Estimates for ideal, clean interfaces

- P63/mmc NbSe2(0001) on Pm-3m Ni3Si(100): surrogate r²SCAN+rVV10 work of separation 2.31 J/m2